Formula, Method, Remark, Conduction offset (film less substrate) [eV]
"magnesium selenide (100) on top of monoclinic gallium oxide (100), coincidence cell 2", ML-r2SCAN+rVV10 with HSE06 band edges, -, 1.12
lead fluorobromide (001) on top of BST50(110) [perovskite (100)], ML-r2SCAN+rVV10 with HSE06 band edges, -, -1.31
SrMg2N2(0001) on top of MgSe2(100), ML-r2SCAN+rVV10 with HSE06 band edges, -, 0.92
thallium chloride (110) on top of zinc metatitanate (0001), ML-r2SCAN+rVV10 with HSE06 band edges, -, -1.22
LSO(11-1) on top of LiRhO2(10-14), ML-r2SCAN+rVV10 with HSE06 band edges, -, 1.27
Fm-3m MgO(100) on C2221 Y3TaO7(100), ML-r2SCAN+rVV10 with HSE06 band edges, -, 1.23
barium oxide (100) on top of magnesium germanium phosphide (001), ML-r2SCAN+rVV10 with HSE06 band edges, -, -0.14
F-43m InSb(100) on Fd-3m La2Zr2O7(110), ML-r2SCAN+rVV10 with HSE06 band edges, -, -1.86
lanthanum nitride (100) on top of lanthanum yttrium oxide (110), ML-r2SCAN+rVV10 with HSE06 band edges, -, -3.27
"R-3m SnSb2Te4(0001) on Pm-3m BaSnO3(100), fit 4", ML-r2SCAN+rVV10 with HSE06 band edges, -, -0.72
P3121 GeO2(10-10) on Pnma MoO3(100), ML-r2SCAN+rVV10 with HSE06 band edges, -, 2.36
"titanium dioxide (112) [I41/amd] on top of AgLaOS(001), coincidence cell 3", ML-r2SCAN+rVV10 with HSE06 band edges, -, -1.95
Rb2P3(011) on top of barium germanate (001), ML-r2SCAN+rVV10 with HSE06 band edges, -, -0.26
"lead sulfide (100) on top of cadmium telluride (100), coincidence cell 2", ML-r2SCAN+rVV10 with HSE06 band edges, -, -0.63
barium trisulfide (101) on top of silicon carbide (111)B [F-43m], ML-r2SCAN+rVV10 with HSE06 band edges, -, 0.55
Bi2Te2S(0001) on top of potassium oxide (111), ML-r2SCAN+rVV10 with HSE06 band edges, -, -3.27
"Pmc21 ScAlN2(010) [wurtzite (10-10)] on Pnma CaZrO3(001), fit 3", ML-r2SCAN+rVV10 with HSE06 band edges, -, 0.63
LaSb5O12(10-14) on top of germanium selenide (100), ML-r2SCAN+rVV10 with HSE06 band edges, -, 0.51
rhombohedral lanthanum aluminate (01-12) on top of lanthanum tantalate (100), ML-r2SCAN+rVV10 with HSE06 band edges, -, 1.22
bismuth oxychloride (001) on top of cubic germanium telluride (100), ML-r2SCAN+rVV10 with HSE06 band edges, -, -0.68
strontium peroxide (001) on top of lithium cobalt oxide (0001), ML-r2SCAN+rVV10 with HSE06 band edges, -, -0.25
strontium fluoride (110) on top of copper aluminum disulfide (101), ML-r2SCAN+rVV10 with HSE06 band edges, -, 1.61
boron phosphide (110) on top of vanadium pentoxide (001), ML-r2SCAN+rVV10 with HSE06 band edges, -, 0.94
hexagonal molybdenum disulfide (0001) on top of NaTbS2(10-14) [R-3m], ML-r2SCAN+rVV10 with HSE06 band edges, 4f levels left out, -1.58
P63/mmc BaAgSb(10-12) on R-3c Al2O3(0001), ML-r2SCAN+rVV10 with HSE06 band edges, -, -3.26
barium disilicate (100) on top of germanium(111), ML-r2SCAN+rVV10 with HSE06 band edges, -, 3.78
potassium lanthanum sulfide (10-14) on top of cubic zirconia(110), ML-r2SCAN+rVV10 with HSE06 band edges, -, -0.25
"platinum disulfide (0001) on top of tungsten diselenide (0001), coincidence cell 2", ML-r2SCAN+rVV10 with HSE06 band edges, -, -0.90
thorium disulfide (001) on top of indium monoselenide (0001) [P63/mmc], ML-r2SCAN+rVV10 with HSE06 band edges, -, 1.19
strontium hydride bromide (001) on top of indium arsenide (110), ML-r2SCAN+rVV10 with HSE06 band edges, -, 2.60
P42/mnm MgSb2O6(101) on F-43m InP(111)B, ML-r2SCAN+rVV10 with HSE06 band edges, -, -0.52
"cuprous oxide (110) on top of strontium zinc oxide (001), coincidence cell 3", ML-r2SCAN+rVV10 with HSE06 band edges, -, -0.05